crystal & space group & functional & conduction-band spin splitting [meV] \\
\hline
ZnC2O4·4H2O & P3121 & ML-r²SCAN+SOC & 0.0 \\
C2H10Br2N4OS2 & P2/c & ML-r²SCAN+SOC & 0.0 \\